CdGa₄MgS₈ (space group P4̄, no. 81), sulfur vacancy defect; ML-HSE06 (remark: further charges may be stable); (-1/0) CTL below the CBM: 0.52 eV
Bi₁₀O₂₅Sr₇ (space group Pm3̄m, no. 221); ML-r2SCAN; absorption cross section per unit volume of a small sphere in water from 400 to 700 nm: 3.47 μm²/μm³